Output of a DFT surrogate.

Calculations on BeP (Pbca) with ML-r2SCAN+rVV10 yield a c-axis electron effective mass of 0.53 mₑ.
Calculations on CdZnMgRb6Te6 (P6_3mc) with ML-r2SCAN+rVV10 yield a c-axis electron effective mass of 0.29 mₑ.
With ML-r2SCAN+rVV10, we obtain for Tl2AsF5 (Cmcm) a c-axis electron effective mass of 0.73 mₑ.
Calculations on Ni2Cr3Ac3SO17 (I-4) with ML-r2SCAN+U yield a c-axis electron effective mass of 11.6 mₑ.
With ML-r2SCAN+U, we obtain for RbGaF4 (Cmcm) a c-axis electron effective mass of 0.55 mₑ.
Calculations on CaAgTl2Cl5 (Cmc2_1) with ML-r2SCAN+rVV10 yield a c-axis electron effective mass of 0.66 mₑ.
Calculations on Ce2Se2BrF (P4mm) with ML-r2SCAN+U yield a c-axis electron effective mass of 1.93 mₑ.
Calculations on C4H4CdAs4O6 (P2_1/c) with ML-r2SCAN+rVV10 yield a c-axis electron effective mass of 2.56 mₑ.
Calculations on CdMgCaKP9 (C2/c) with ML-r2SCAN+rVV10 yield a c-axis electron effective mass of 0.56 mₑ.
Calculations on Be2Rb3NaCl8 (P-3m1) with ML-r2SCAN+rVV10 yield a c-axis electron effective mass of 0.45 mₑ.
With ML-r2SCAN, we obtain for Sr6Sc2Al4O15 (P2/c) a c-axis electron effective mass of 0.54 mₑ.
Calculations on C7H8O3S (P2_12_12_1) with ML-r2SCAN+rVV10 yield a c-axis electron effective mass of 6.8 mₑ.